Values estimated by a neural network:

Compound; Symmetry; Functional; ε2^inter(2 eV)
ZnPb; P63/mmc; ML-r2SCAN; 18
orthorhombic Hf2 In3 Ir3; Pmmm; ML-r2SCAN; 21
Ba4Al3Y; P4/mmm; ML-r2SCAN; 13
monoclinic P2 Sc6 Si1 Te3; C2/m; ML-r2SCAN; 11
monoclinic As3 La1 Ni4; Cm; ML-r2SCAN; 14
tetragonal Al1 Cu2 La1 Zn1; I-4m2; ML-r2SCAN; 14
monoclinic Cu2 S1 Ta4; C2/m; ML-r2SCAN; 22
Sr3ZnAg5Sn3; C2; ML-r2SCAN; 18
cubic Ag1 Co9 W2; Fm-3m; ML-r2SCAN; 35
monoclinic Hf2 Pd3 Zn2; C2/m; ML-r2SCAN; 17
Ag28Sb7PbSe37; C2221; ML-r2SCAN+rVV10; 4.3
tetragonal Ge2 Mo2 Th1; P4/nmm; ML-r2SCAN; 23
monoclinic Mg1 Ni1 Zr3; P2₁/m; ML-r2SCAN; 22
trigonal Ag1 Au1 Pt1; P3m1; ML-r2SCAN; 14
Sr2RhPdSn4; Amm2; ML-r2SCAN; 11
tetragonal Al1 Hf1 Ti1 Zn1; P4mm; ML-r2SCAN; 18
orthorhombic Ga2 Ge2 Na1 Rh2; Immm; ML-r2SCAN; 14
cubic C1 Ta1 Y3; Pm-3m; ML-r2SCAN; 15
monoclinic Ir1 Pd2 Te4; C2/m; ML-r2SCAN; 16
tetragonal Ag3 Al4 Ca2 Mg1; P-4m2; ML-r2SCAN; 8
TiVAl2; P4/mmm; ML-r2SCAN; 20
monoclinic Al1 Au3 Pd3 Si1 Sr6; C2/m; ML-r2SCAN; 10
TiMn2Rh3; Cmmm; ML-r2SCAN; 27
tetragonal Ba1 Mg1 Pt1 Si2; I-4m2; ML-r2SCAN; 13